These calculated values have been blurred a little, so none is exact

Cd on Ga's site next to Fe on Ga's site in wurtzite GaN [P63mc] was studied in approximate HSE06, where its (0/-1) level measured from the valence band maximum equals 0.54 eV.
Si on Hf's site next to interstitial F in monoclinic HfO2 was studied in approximate HSE06 (remark: some electrons of Si_Hf–F_i(-3) may be the host's own; Si_Hf–F_i can rearrange into a lower defect), where its -1/-3 charge-state transition energy above the VBM equals 5.46 eV.
Within approximate HSE06, Au in place of one Si atom in diamond cubic Si (remark: at or just beyond a band edge in HSE06) is found to have a transition level above valence band (-1/-2) of 1.24 eV.
Hf on Al's site next to Zr on Al's site in α-Al2O3 [R-3c] was studied in approximate HSE06 (remark: some electrons of Hf_Al–Zr_Al(-3) may be the host's own), where its (-2/-3) level measured from the valence band maximum equals 7.47 eV.
Within approximate HSE06, Ga on Al's site next to O on N's site in wurtzite AlN is found to have a transition level above valence band (+1/-1) of 4.58 eV.